Estimates, from a fitted model

For each compound: ML-estimated band gap [eV]; ML-estimated bulk modulus [GPa]
La₁.₄Ti₀.₆O₂.₂₈N₀.₆₆ (space group Imma, No. 74): 2.25, 138
SrCeCuS₃: 1.89, 58
Ga₂Ag₂GeSe₆: 1.96, 40.2
Fe₂BeSe₄: 0.51, 38.6
CdC₂O₂: 3.52, 61
Sr₁.₈Co₀.₂VO₄: 0.88, 128
YIn₃Se₆: 1.27, 44.7
Cu₆PSe₅Br: 1.68, 63
Bi₂S₂.₉Se₀.₁ (space group R3̄m, No. 166): 1.09, 37.9
Rb0.05K0.95NdS2: 3.64, 43.1
KLi₂TbSe₃: 2.58, 32.7
P₀.₀₉As₀.₉₁: 0.63, 37.4
Sr₂Nb₃AgO₁₀ (space group P4/mmm, No. 123): 3.13, 132
Ba2CoNbO6: 1.84, 156
V₀.₁Sn₀.₉S₂: 1.72, 30.5
Mn0.18TePb0.82: 0.47, 37.3
GaAgGeO₄: 3.36, 75
As₂TeS₂: 1.62, 19.6
ZrClO: 1.41, 40.7
Li0.9Zn0.1Ge1.9Al0.1N3 (space group Cmc21): 3.82, 143
CrGaCu2S4 (space group I-42m): 1.62, 79
HIO₄: 3.46, 21.2
Ga₁.₉Cu₀.₀₆S₂.₉₄: 2.71, 49.6
Mg₄Br₆O₁₉: 5.59, 24.7
CrCo₃H₉Cl₃: 2.13, 31.5
H6CoC4S6: 2.72, 13.3
SnCl1.9F0.1: 3.89, 23.3
K2TiAg2SnTe6: 0.49, 22.2
Cd₀.₅In₂.₂₅Ag₀.₁₈₇₅Li₀.₀₆₂₅Te₄: 0.81, 27.4
CaZrO₀.₁S₂.₉: 2.15, 76
Ba₅V₂.₈₈Sb₀.₁₂O₁₂F: 3.89, 65
Sc2Se9: 1.04, 24.2